Machine-learning estimates, not calculations

ML-estimated r2SCAN+rVV10 gives the TaRu(110)/Ta₂N(0001) interface a work of separation of 5.66 J/m².
ML-estimated r2SCAN+rVV10 gives the Pt₃Si(110)/CuAu(101) interface a work of separation of 3.03 J/m².
ML-estimated r2SCAN+rVV10 gives the Ir(110)/trigonal Pr₂O₃(0001) interface (remark: this method failed a lab check: work of separation) a work of separation of 2.08 J/m².
ML-estimated r2SCAN+rVV10 gives the RbHoSe₂(0001)/MnO₂(100) interface a work of separation of 0.48 J/m².